ML-r2SCAN + SOC predicts that orthorhombic AgLaCaS3 [Pnma] has a conduction spin splitting coefficient α of 0.000 eV Å.
ML-r2SCAN + SOC predicts that Cs3Sr2PaSe6 [C2/m] has a conduction spin splitting coefficient α of 0.000 eV Å.
ML-r2SCAN + SOC gives monoclinic C12H14Br2I4N2Pb [P21/c] a conduction spin splitting coefficient α of 0.000 eV Å.
ML-r2SCAN + SOC gives tetragonal Mg3Li4F10 [I4/mmm] a conduction spin splitting coefficient α of 0.000 eV Å.
ML-r2SCAN + SOC predicts that orthorhombic AsH3Br2F3 [Pmm2] has a conduction spin splitting coefficient α of 0.155 eV Å.
ML-r2SCAN + SOC gives Gd2AlS4Br [C2/m] a conduction spin splitting coefficient α of 0.000 eV Å.
ML-r2SCAN + SOC predicts that monoclinic Sr5B4O10F2 [C2/c] has a conduction spin splitting coefficient α of 0.000 eV Å.
ML-r2SCAN + SOC gives hexagonal Fr2GeF6 [P63mc] a conduction spin splitting coefficient α of 0.049 eV Å.
ML-r2SCAN + SOC gives monoclinic C4I14V2O11Ir2U [C2/c] a conduction spin splitting coefficient α of 0.000 eV Å.
ML-r2SCAN + SOC gives Li2Hf3Ga2I18 [P2/c] a conduction spin splitting coefficient α of 0.000 eV Å.
ML-r2SCAN + SOC predicts that tetragonal ScBa2O3Cl [P4/nmm] has a conduction spin splitting coefficient α of 0.000 eV Å.
ML-r2SCAN + SOC predicts that cubic perovskite BaLiH3 has a conduction spin splitting coefficient α of 0.000 eV Å.